Properties predicted by machine learning for real and hypothetical materials.

crystal; symmetry; functional; TMF [K]
calcium iron arsenide Ca3Fe4As4; Immm, No. 71; ML-r²SCAN; 834